Estimated by a model fitted to DFT

{"formula": "wurtzite GaN", "sg": "P63mc", "case": "Se on N's site next to interstitial F", "xc": "surrogate HSE", "binding energy of the complex for n-type limit, EF = Ec (energy cost of separating the pair) [eV]": 0.66}
{"formula": "α-Al2O3", "sg": "R-3c", "case": "Ge on Al's site next to interstitial Cu", "xc": "ML-HSE", "remark": "shallow levels aren't counted", "E_CBM - E(2+/0) [eV]": 3.24}